# Approximate values from a learned model (not simulated directly)

Crystal; Space group; Case; Theory; Remark; Result
CaLa8Mg9Rh24; Pm-3m; -; ML-r²SCAN; -; intraband plasma frequency 3.58 eV
amorphous SiB0.465N0.86 (ρ = 2.725 g/cm³); -; -; ML-r2SCAN+rVV10; a learned potential made the glass; Young's modulus of elasticity 197 GPa
CuAlTe2 (copper aluminum telluride); I-42d; vanadium dopant on a copper site; ML-DD-RSH-CAM; further charges may be stable; ε(+/0) − E_v 1.75 eV
LaGa4Bi3Se4O8; P4mm; -; ML-HSE06; -; optical permittivity ε_opt 6.62